Machine-learning estimates, not calculations

[surrogate r²SCAN+rVV10] tetragonal SnO₂ (100)/cubic Ca₃SnO (100) stack: W_sep = 1.38 J/m2